the interface between Cu3Au(111) and MoB(110) was studied in ML-r²SCAN+rVV10 (remark: this method failed a lab check), where its ideal work of separation equals 3.10 J m⁻².
La6Ge2Si (Immm, orthorhombic) was studied in ML-r²SCAN, where its ΔEf equals -0.65 eV per atom.
Na0.56Si0.44O1.16 glass was studied in ML-r²SCAN (remark: a learned potential made the glass), where its static relative permittivity equals 6.22.
Within ML-r²SCAN+rVV10, GdBiS3 (R3c, rhombohedral) (at 300 K) is found to have a lattice contribution to thermal conductivity in the isotopically pure limit of 1.85 W/m·K.
Within ML-r²SCAN, La6Bi16WO36 (P1, triclinic) is found to have an effective mass of holes of 5.4 m_0.
Within ML-r²SCAN, Mg2Ti2TlCrF14 (Cmcm, orthorhombic) is found to have a r2SCAN electronic dielectric constant of 2.57.
Within ML-r²SCAN and r²SCAN+rVV10, CuIn5Se4S4 (P-42m, tetragonal) is found to have a static εr of 11.1.
Within ML-r²SCAN+rVV10, CdHfBr6 (P-31c, trigonal) is found to have a shear elastic modulus of 8.4 GPa.